Estimated by a model fitted to DFT

Calculations on I4/mcm Hf<sub>2</sub>Si(001)/F-43m GaN(100) with surrogate r²SCAN+rVV10 (remark: this method failed a lab check: work of separation) yield an ideal work of separation (W<sub>sep</sub>) of 5.62 J/m2. With surrogate r²SCAN+rVV10, we obtain for Pt(111) on Nb-terminated Nb<sub>2</sub>AlC(0001) (remark: this method has passed no lab check, and failed one on pairs that react) a separation work of 6.05 J/m2. With surrogate r²SCAN+rVV10, we obtain for C2/c Nb<sub>2</sub>O<sub>5</sub>(001)/I-4 ZnIn<sub>2</sub>Te<sub>4</sub>(100) an ideal work of separation (W<sub>sep</sub>) of 0.19 J/m2. Calculations on I4/m Hf5Te4(110) on Fm-3m Ir2P(100) with surrogate r²SCAN+rVV10 yield an ideal work of separation (W<sub>sep</sub>) of 2.91 J/m2.